| crystal | symmetry | method | static dielectric constant |
|---|---|---|---|
| LiMgTiNbO6 | R3 | ML-r²SCANh | 22 |